Estimates for ideal, clean interfaces

Q: What does surrogate r²SCAN+rVV10 give for tetragonal BaHI(001)/rhombohedral AlF3(10-14)?
A: The work of separation is 0.4 J/m^2.

Task: estimate the surrogate r²SCAN+rVV10 result for P21/c NdSe2(100) on I-42d AgAlSe2(110).
Answer: work of separation 0.6 J/m^2

Task: estimate the surrogate r²SCAN+rVV10 result for cubic CoSi2(111)/rutile IrO2(100).
Answer: work of separation 3.7 J/m^2

Task: estimate the surrogate r²SCAN+rVV10 result for marcasite-type CuSe2(101)/bcc Cr(100).
Answer: work of separation 3.3 J/m^2

Q: What does surrogate r²SCAN+rVV10 give for Na(110) bonded to MoSi2(101) (molybdenum disilicide structure) (remark: this method has passed no lab check, and failed one on pairs that react)?
A: The work of separation is 1.5 J/m^2.

Task: estimate the surrogate r²SCAN+rVV10 result for Fm-3m K2Te(111) on P4/nmm SrHCl(001).
Answer: work of separation 0.1 J/m^2

Q: What does surrogate r²SCAN+rVV10 give for Pm-3m MgAu(100) on Fm-3m Li3Sb(111) (remark: this method failed a lab check: work of separation)?
A: The work of separation is 1.3 J/m^2.

Q: What does surrogate r²SCAN+rVV10 give for RuAl(110) bonded to B-terminated YB2(0001) (aluminium diboride structure) (remark: this method has passed no lab check, and failed one on pairs that react)?
A: The work of separation is 5.5 J/m^2.

Q: What does surrogate r²SCAN+rVV10 give for orthorhombic Zr3AlN(021)/pyrite-type PdAs2(100)?
A: The work of separation is 3.3 J/m^2.

Task: estimate the surrogate r²SCAN+rVV10 result for α-Ga(001)/TiO2(100) [P42/mnm] (remark: this method failed a lab check: work of separation).
Answer: work of separation 0.5 J/m^2

Task: estimate the surrogate r²SCAN+rVV10 result for P63/mcm Hf5Si3(0001) on P63mc PbI2(0001) (remark: this method failed a lab check: work of separation).
Answer: work of separation 1.5 J/m^2

Task: estimate the surrogate r²SCAN+rVV10 result for Pt(111) on TaN(001) (rock salt structure) (remark: this method has passed no lab check, and failed one on pairs that react).
Answer: work of separation 4.3 J/m^2

Q: What does surrogate r²SCAN+rVV10 give for R-3m B6As(0001) on Cmcm TlI(010)?
A: The work of separation is 0.9 J/m^2.

Q: What does surrogate r²SCAN+rVV10 give for cubic ScSb(100)/orthorhombic CrB(111)?
A: The work of separation is 2.1 J/m^2.

Task: estimate the surrogate r²SCAN+rVV10 result for orthorhombic LaRh(010)/orthorhombic Bi2O2S(021) (remark: this method failed a lab check: work of separation).
Answer: work of separation 1.6 J/m^2

Q: What does surrogate r²SCAN+rVV10 give for β′-TaRu(110)/orthorhombic SiS2(010) (remark: this method failed a lab check: work of separation)?
A: The work of separation is 2.3 J/m^2.

Q: What does surrogate r²SCAN+rVV10 give for WC-type MoP(0001)/orthorhombic YSi(111)?
A: The work of separation is 3.7 J/m^2.

Task: estimate the surrogate r²SCAN+rVV10 result for tetragonal Sn(100)/tetragonal Ti5Te4(110).
Answer: work of separation 0.7 J/m^2

Q: What does surrogate r²SCAN+rVV10 give for fcc Ag(100)/cation-ordered rock-salt Li3NbO4(100) (remark: this method failed a lab check: work of separation)?
A: The work of separation is 0.8 J/m^2.

Q: What does surrogate r²SCAN+rVV10 give for Fd-3m NdPt2(110) on Fm-3m Co(110)?
A: The work of separation is 3.4 J/m^2.

Task: estimate the surrogate r²SCAN+rVV10 result for trigonal Co2AlSi2(11-20)/orthorhombic Ca3SiO(001) (remark: this method failed a lab check: work of separation).
Answer: work of separation 1.6 J/m^2

Task: estimate the surrogate r²SCAN+rVV10 result for Fm-3m ErAs(100) on Fd-3m LaPt2(100).
Answer: work of separation 2 J/m^2

Task: estimate the surrogate r²SCAN+rVV10 result for trigonal CaMg2Sb2(0001)/rhombohedral Al2O3(01-12).
Answer: work of separation 0.9 J/m^2

Q: What does surrogate r²SCAN+rVV10 give for anti-Ruddlesden–Popper Ca4Bi2O(001)/cubic BAs(100)?
A: The work of separation is 1.2 J/m^2.